# Properties predicted by machine learning for real and hypothetical materials

1. silver indium sulfide in R-3m, (01-12) surface plane, from the bulk band edges: ML-HSE ionization energy 6.4 eV